Sr-Ru-Ga compound Sr2RuGa (R3m) by ML-r²SCAN+rVV10 -> estimated electronic band gap 0.00 eV
Al2Sn(BO3)2F2 (I41/amd), P on Sn's site by ML-HSE06 (remark: further charges may be stable) -> ε(+1/0) − Ev 3.22 eV